Machine-learning estimates, not calculations

We ran ML-predicted r²SCAN+rVV10 on LaCuOS(102)/Ba$_2$NF(10-14) and found that its work of interfacial separation is 1.1 J/m².